# ML estimates for materials that may not exist (not simulated directly)

MoDyBO6 (Cc) was studied in ML-r2SCAN, where its average electron effective mass equals 5 m₀. C12H10MnN2O6 (C2/c) was studied in ML-r²SCAN+rVV10, where its average electron effective mass equals 6 m₀. Within ML-r2SCAN, Ba2LaPaO6 (P21/c) is found to have an average electron effective mass of 22 m₀. RbY2AgSe4 (Cmcm) was studied in ML-r²SCAN+rVV10, where its average electron effective mass equals 0.7 m₀. Within ML-r2SCAN, SnZn2TiLa4O12 (P2_1) is found to have an average electron effective mass of 3 m₀. Within ML-r2SCAN, LiPr2OsO6 (P21/c) is found to have an average electron effective mass of 4 m₀. Within ML-r²SCAN+U, MoTaHfO6 (P-31c) is found to have an average electron effective mass of 1.7 m₀. Within ML-r2SCAN, Li2TeF4 (P2_1/c) is found to have an average electron effective mass of 2.3 m₀. IrCaF6 (R-3m) was studied in ML-r2SCAN, where its average electron effective mass equals 14 m₀. AmSr6O8 (Fm-3m) was studied in ML-r2SCAN, where its average electron effective mass equals 4 m₀. Within ML-r²SCAN+rVV10, Cs3KLi4Pb4Se12 (P-1) is found to have an average electron effective mass of 0.5 m₀. Within ML-r2SCAN, Cs2Zn2O3 (C2/m) is found to have an average electron effective mass of 0.3 m₀. Tc12NaBr25 (P-1) was studied in ML-r²SCAN+rVV10, where its average electron effective mass equals 10 m₀. Within ML-r2SCAN, ThLi6Na2O6 (P1) is found to have an average electron effective mass of 0.6 m₀. Within ML-r²SCAN+rVV10, ZrFr2Se3 (P2_1/c) is found to have an average electron effective mass of 1.2 m₀. IrKRb2H6 (Fm-3m) was studied in ML-r2SCAN, where its average electron effective mass equals 0.6 m₀. Within ML-r²SCAN+rVV10, TlFr2Br3 (C2/m) is found to have an average electron effective mass of 0.6 m₀. Nb2CaS4 (Pbcm) was studied in ML-r2SCAN, where its average electron effective mass equals 0.7 m₀. Within ML-r²SCAN+U, strontium nickel tungstate (P2_1/c) is found to have an average electron effective mass of 4 m₀. SnNi2O4 (I4_1/amd) was studied in ML-r2SCAN, where its average electron effective mass equals 0.3 m₀. Within ML-r2SCAN, Ca2SrB2O6 (R-3m) is found to have an average electron effective mass of 0.5 m₀. Within ML-r2SCAN, Zn4YLa3Cs4Te12 (F-43m) is found to have an average electron effective mass of 0.4 m₀. Within ML-r2SCAN, Nb2Al4SrO12 (I4/m) is found to have an average electron effective mass of 4 m₀. Within ML-r²SCAN+U, Mg3Mn3P4O16 (P3m1) is found to have an average electron effective mass of 0.5 m₀.